Estimates for ideal, clean interfaces

La$_{2}$GeI$_{2}$ (0001) with a SrTl (110) overlayer / ML-predicted r2SCAN+rVV10 (remark: this method failed a lab check: work of separation) / work of separation 0.49 J/m²
TiO$_{2}$ (110) [P4$_{2}$/mnm] with a TiW (110) [bcc (110)] overlayer / ML-predicted r2SCAN+rVV10 (remark: this method failed a lab check: work of separation) / work of separation 2.95 J/m²
SnSe (010) [Cmcm] with an Y$_{2}$C (0001) overlayer / ML-predicted r2SCAN+rVV10 (remark: this method failed a lab check: work of separation) / work of separation 1.88 J/m²
ZnSnO$_{3}$ (11$\bar{2}$0) with a Cu (100) overlayer / ML-predicted r2SCAN+rVV10 (remark: this method failed a lab check: work of separation) / work of separation 1.72 J/m²
rhombohedral Ga$_{2}$O$_{3}$ (0001) with a TiAl (101) overlayer / ML-predicted r2SCAN+rVV10 (remark: this method failed a lab check: work of separation) / work of separation 2.17 J/m²
AgLaOS (001) with a SrRuO$_{3}$ (010) overlayer / ML-predicted r2SCAN+rVV10 (remark: this method failed a lab check: work of separation) / work of separation 1.89 J/m²
Pm-3m SrZrO3(110) on P42/mnm Bi2MgO6(110) / ML-predicted r2SCAN+rVV10 / work of separation 1.79 J/m²
Pm-3m YMg(100) on Pm-3m CuAu3(100) / ML-predicted r2SCAN+rVV10 / work of separation 3.64 J/m²
Sr (001) deposited on cubic perovskite-type SrMoO$_{3}$ (110) / ML-predicted r2SCAN+rVV10 (remark: this method has passed no lab check, and failed one on pairs that react) / work of separation 1.39 J/m²
Al(111) on CoSi(110) (FeSi structure) / ML-predicted r2SCAN+rVV10 (remark: this method has passed no lab check, and failed one on pairs that react) / work of separation 2.3 J/m²
Pm-3n V3Si(111) on Pm-3m ScPd3(111) / ML-predicted r2SCAN+rVV10 / work of separation 3.58 J/m²
Mo$_{3}$Ga (110) with an AlB2-type YSi$_{2}$ (11$\bar{2}$0) overlayer / ML-predicted r2SCAN+rVV10 / work of separation 4.07 J/m²